amorphous silicon tantalum oxynitride (Ta/(Si+Ta) = 0.11, N/(N+O) = 0.9) was studied in ML-r2SCAN with HSE06's shift (remark: a learned potential made the glass; this method failed a lab check), where its predicted Tauc gap equals 3.59 eV.

Within ML-r2SCAN with HSE06's shift, amorphous Zr72Nb28 oxide (remark: a learned potential made the glass; this method failed a lab check) is found to have a predicted Tauc gap of 4.40 eV.